Read every value below as a machine-learned estimate of what the stated method would give, not as a calculation or measurement. Some random noise has been added.

The neutral binding energy (referenced to the two isolated neutral defects, positive if pairing is favoured) obtained with ML-estimated HSE06 for a single Se vacancy and Hf at an interstitial site on neighbouring sites in ZnSe (F-43m) is about 3.0 eV.
For interstitial F and an extra Zn atom between lattice sites in adjacent positions in the ZnTe (F-43m) lattice, the pairing energy (isolated neutral defects minus neutral pair, positive if bound) expected from ML-estimated HSE06 is 1.60 eV.
Q: What is the ML-estimated HSE06 pair dissociation energy (energy needed to split the neutral pair into isolated neutral defects) for one Ni atom in place of a host N atom as a nearest neighbour of a single Ag interstitial in Si2N2O (Cmc21)? A: 3.4 eV.
If ML-estimated HSE06 is used for the 1NN complex of the Ti_i defect with one Ga atom in place of a host W atom in WSe2 (P63/mmc), the resulting binding energy (separated minus paired, all defects neutral) is about 2.69 eV.
If ML-estimated HSE06 is used for Li at an interstitial site directly beside substitutional P on the Al site in θ-Al2O3, the resulting neutral-pair binding energy (positive when the pair is more stable than its separate neutral parts) is about 0.44 eV.
With the ML-estimated HSE06 functional, the neutral binding energy (referenced to the two isolated neutral defects, positive if pairing is favoured) for Bi at a site normally held by Te paired with substitutional Li on the Te site at nearest-neighbour distance in monolayer MoTe2 works out to 0.88 eV.
For a single In vacancy paired with As at a site normally held by Zn at nearest-neighbour distance in InGaZnO4 (P2/m) (remark: all defects neutral), the binding energy at the ML-estimated HSE06 level of theory is 4.5 eV.
For anatase TiO2 containing an empty Ti lattice site and interstitial Cr as nearest neighbours, the binding energy (neutral pair relative to its separate neutral parts, positive if bound) at the ML-estimated HSE06 level of theory is 7.8 eV.
With exchange and correlation described by ML-estimated HSE06, the pair binding strength (energy by which the neutral pair lies below its separate neutral constituents) for a single Al interstitial immediately neighbouring a single Si atom replacing Hf in HfZrO4 is 2.5 eV.
ML-estimated HSE06 | a pair of adjacent defects in bulk 2H-MoS2 comprising Bi substituting for S and Au at a site normally held by Mo | defect-pair binding energy (all species neutral, positive for attraction) | 1.2 eV
Method: ML-estimated HSE06; property: pair binding energy (energy of the isolated neutral defects minus that of the neutral pair); structure: a single S interstitial adjacent to Li substituting for Ti in rutile TiO2; value: 4.12 eV.
According to ML-estimated HSE06, the pairing energy (isolated neutral defects minus neutral pair, positive if bound) for Co on a host lattice site and an interstitial Ti atom in adjacent positions in the diamond lattice equals about 5.3 eV.
[ML-estimated HSE06] The pairwise binding energy for the Br-on-S substitution and interstitial Fe side by side in ZnS (remark: all defects neutral) is about 0.4 eV.
With the ML-estimated HSE06 functional, the pairing energy (isolated neutral defects minus neutral pair, positive if bound) for the nearest-neighbour pair of an interstitial Pd atom and Hf occupying one Ga site in GaAs works out to 1.11 eV.
Going by ML-estimated HSE06, the binding energy (cost of moving the two defects far apart, all species neutral) for ZnO containing Si occupying one Zn site and a single Re atom replacing Zn as nearest neighbours should be 0.53 eV.
